Compound & Space group & Method & Result \\
\hline
PbGeF4 & P4/nmm & ML-r2SCAN+rVV10 and r2SCAN & average LO phonon energy 38 meV \\
V2SrF12 & No. 122 & ML-r2SCAN+rVV10 shifted to the HSE06 gap & long-wavelength limit of the optical refractive index n∞ 1.6 \\